Estimated by a model fitted to DFT

formula; space group; case; method; remark; 0/-2 thermodynamic level (from VBM) [eV]
α-Al2O3; R-3c; interstitial F next to interstitial Na; surrogate HSE06; shallow levels aren't counted; 8.01